Be4B6O12S (P6_3mc) | ML-r2SCAN meta-GGA | mean lattice thermal conductivity with one isotope of each element at 300 K by the Boltzmann equation in r2SCAN: 35 W/(m K)
SnAl2S4 (I4), 300 K | ML-r2SCAN+rVV10 | isotopically pure lattice thermal conductivity: 1.69 W/(m K)
BiSnRb (P6_3mc) | ML-r2SCAN meta-GGA | mean lattice thermal conductivity with one isotope of each element at 300 K by the Boltzmann equation in r2SCAN: 1.34 W/(m K)
GePb2Se6 (C2/c), 300 K | ML-r2SCAN+rVV10 | isotopically pure lattice thermal conductivity: 0.36 W/(m K)
Ta4SrO11 (P6_322) | ML-r2SCAN meta-GGA | mean lattice thermal conductivity with one isotope of each element at 300 K by the Boltzmann equation in r2SCAN: 2.48 W/(m K)
Al7ScP8 (P-4m2), temperature: 300 | ML-r2SCAN meta-GGA | mean lattice thermal conductivity with one isotope of each element at 300 K by the Boltzmann equation in r2SCAN: 42 W/(m K)
AgYCaSe3 (Cmcm), 300 K | ML-r2SCAN meta-GGA | isotopically pure lattice thermal conductivity: 1.09 W/(m K)
ZnSO4 (I-4), 300 K | ML-r2SCAN meta-GGA | isotopically pure lattice thermal conductivity: 1.52 W/(m K)
Ca4SiO2 (Amm2), 300 K | ML-r2SCAN+U | isotopically pure lattice thermal conductivity: 3.11 W/(m K)
Si17Ge6C7 (P1), temperature: 300 | ML-r2SCAN meta-GGA | mean lattice thermal conductivity with one isotope of each element at 300 K by the Boltzmann equation in r2SCAN: 56 W/(m K)
ZrDy2S5 (Pbam), 300 K | ML-r2SCAN meta-GGA | isotopically pure lattice thermal conductivity: 3.23 W/(m K)
ordered Cs0.4Rb0.6S (P-62m), 300 K | ML-r2SCAN meta-GGA | isotopically pure lattice thermal conductivity: 0.58 W/(m K)
Cu3K4F10 (C2), 300 K | ML-r2SCAN meta-GGA | isotopically pure lattice thermal conductivity: 0.92 W/(m K)
MnGe23O48 (C2), temperature: 300 | ML-r2SCAN meta-GGA | mean lattice thermal conductivity with one isotope of each element at 300 K by the Boltzmann equation in r2SCAN: 4.2 W/(m K)
SnCdO3 (Pnma) | ML-r2SCAN meta-GGA | mean lattice thermal conductivity with one isotope of each element at 300 K by the Boltzmann equation in r2SCAN: 4.0 W/(m K)
K8Li10Te9 (P4/mmm), temperature: 300 | ML-r2SCAN+rVV10 | mean lattice thermal conductivity with one isotope of each element at 300 K by the Boltzmann equation in r2SCAN: 1.49 W/(m K)
GaInS3 (P31c) | ML-r2SCAN+rVV10 | mean lattice thermal conductivity with one isotope of each element at 300 K by the Boltzmann equation in r2SCAN: 6.6 W/(m K)
W3RuTiSr2O12 (P2_1), 300 K | ML-r2SCAN+U | isotopically pure lattice thermal conductivity: 3.12 W/(m K)
Ag3Tb2RbTe5 (Cmcm), 300 K | ML-r2SCAN+rVV10 | isotopically pure lattice thermal conductivity: 0.66 W/(m K)
YGeTe3 (P-31c) | ML-r2SCAN meta-GGA | mean lattice thermal conductivity with one isotope of each element at 300 K by the Boltzmann equation in r2SCAN: 2.56 W/(m K)
WVCrO7 (P-1), 300 K | ML-r2SCAN+U | isotopically pure lattice thermal conductivity: 3.09 W/(m K)
MgLiGe3N5 (Cmc2_1), 300 K | ML-r2SCAN meta-GGA | isotopically pure lattice thermal conductivity: 49 W/(m K)
Y2GeO5 (C2/c), 300 K | ML-r2SCAN meta-GGA | isotopically pure lattice thermal conductivity: 3.19 W/(m K)
Cs5SnBi2P (Pnma) | ML-r2SCAN meta-GGA | mean lattice thermal conductivity with one isotope of each element at 300 K by the Boltzmann equation in r2SCAN: 0.240 W/(m K)
VMg3Sm2BaSe8 (Pnma), 300 K | ML-r2SCAN+rVV10 | isotopically pure lattice thermal conductivity: 1.28 W/(m K)
MnZnSe2 (R3m) | ML-r2SCAN meta-GGA | mean lattice thermal conductivity with one isotope of each element at 300 K by the Boltzmann equation in r2SCAN: 11.5 W/(m K)
SnO (Pnma), 300 K | ML-r2SCAN+rVV10 | isotopically pure lattice thermal conductivity: 7.5 W/(m K)
CoCrYb4Ca4N8 (P-1) | ML-r2SCAN+rVV10 | mean lattice thermal conductivity with one isotope of each element at 300 K by the Boltzmann equation in r2SCAN: 4.8 W/(m K)
K3GdP2O8 (P2_1/m), 300 K | ML-r2SCAN meta-GGA | isotopically pure lattice thermal conductivity: 1.22 W/(m K)
BeGeF6 (R-3), 300 K | ML-r2SCAN meta-GGA | isotopically pure lattice thermal conductivity: 7.0 W/(m K)
Ra3Nb2Se8 (Pbam) | ML-r2SCAN+rVV10 | mean lattice thermal conductivity with one isotope of each element at 300 K by the Boltzmann equation in r2SCAN: 0.75 W/(m K)
ZnSi35Ge14As8 (P-3m1), 300 K | ML-r2SCAN meta-GGA | isotopically pure lattice thermal conductivity: 18.8 W/(m K)